According to ML-HSE06, As on Al's site in InAl3As4 in P-43m (remark: further charges may be stable) has a transition level above valence band (+1/0) of 1.04 eV. At the ML-DD-RSH-CAM level, an As-for-Se substitution (AsSe) in Ba₂Ga₄Se₁₃ in P2₁/c (remark: further charges may be stable) shows a transition level above valence band (+1/0) of 0.61 eV. At the ML-r2SCAN with HSE06 band edges level, a Ni-for-P substitution (NiP) in α-cadmium diphosphide (remark: further charges may be stable) shows a transition level above valence band (+1/0) of 0.45 eV. At the ML-r2SCAN with HSE06 band edges level, a vacancy on the Si sublattice (VSi) in GeMg₂N₄Si in I4̄ (remark: further charges may be stable) shows a transition level above valence band (+1/0) of 2.32 eV. According to ML-DD-RSH-CAM, an interstitial H atom (Hᵢ) in copper(I) selenocyanate (CuSeCN) in P6₃mc (remark: further charges may be stable) has a transition level above valence band (+1/0) of 0.93 eV. At the ML-r2SCAN+rVV10 with HSE06 band edges level, a Br-for-Se substitution (BrSe) in Mg₃SSe₂ in Cc (remark: further charges may be stable) shows a transition level above valence band (+1/0) of 3.75 eV. At the ML-HSE06 level, a Sb-for-As substitution (SbAs) in As₅Si₁₁ in P1 (remark: further charges may be stable) shows a transition level above valence band (+1/0) of 0.04 eV. At the ML-DD-RSH-CAM level, antisite Ge on the N sublattice (GeN) in magnesium germanium nitride (MgGeN₂) in Pna2₁ (remark: further charges may be stable) shows a transition level above valence band (+1/0) of 1.98 eV. At the ML-HSE06 level, a N-for-O substitution (NO) in GaInO₃ in P6₃/mmc (remark: further charges may be stable) shows a transition level above valence band (+1/0) of 1.10 eV. According to ML-r2SCAN with HSE06 band edges, Ti on Sr's site in SrTiGeO5 in C2/c (remark: further charges may be stable) has a transition level above valence band (+1/0) of 4.16 eV. At the ML-HSE06 level, a Ti-for-Al substitution (TiAl) in AgAlGe₂O₆ in C2/c (remark: further charges may be stable) shows a transition level above valence band (+1/0) of 2.47 eV. According to ML-r2SCAN with HSE06 band edges, a Cr-for-Cu substitution (CrCu) in CuKPdSe₅ in P2₁/m (remark: further charges may be stable) has a transition level above valence band (+1/0) of 0.86 eV.